Task: estimate the ML-r2SCAN meta-GGA result for MgPd$_2$Sn$_2$ in Pmmn.
Answer: formation energy -0.53 eV/atom